Predictions of a model fitted to DFT for possibly hypothetical materials (not calculations)

tetragonal Ni₂Si₂W (space group I4/mmm)
functional: ML-r²SCAN
Debye temperature from the mean phonon frequency: 494 K

SrCaGe2O8 (space group C2)
functional: ML-r²SCAN
Debye temperature from the mean phonon frequency: 723 K

Tl2ZnB6Se11 (space group C2/c)
functional: ML-r²SCAN
Debye temperature from the mean phonon frequency: 511 K

tetragonal CrMn₃ (space group P-4m2)
functional: ML-r²SCAN
Debye temperature from the mean phonon frequency: 344 K

half-Heusler GdPdSb
functional: ML-r²SCAN
Debye temperature from the mean phonon frequency: 223 K

rhombohedral La₁₂O₂₄Sn₂VY (space group R-3)
functional: ML-r²SCAN
Debye temperature from the mean phonon frequency: 504 K

triclinic Ca₃O₆Sb₂ (space group P-1)
functional: ML-r²SCAN
Debye temperature from the mean phonon frequency: 576 K

tetragonal LuMnO₆Zn (space group P4₂nm)
functional: ML-r2SCAN+U
Debye temperature from the mean phonon frequency: 683 K

YMoN3 (space group Cmcm)
functional: ML-r²SCAN
Debye temperature from the mean phonon frequency: 757 K

orthorhombic KSTe (space group Pnma)
functional: ML-r2SCAN+rVV10
Debye temperature from the mean phonon frequency: 249 K

BaYAgSe3 (space group Cmcm)
functional: ML-r²SCAN
Debye temperature from the mean phonon frequency: 222 K

orthorhombic I₂O₁₃S₂ (space group Pba2)
functional: ML-r2SCAN+rVV10
Debye temperature from the mean phonon frequency: 897 K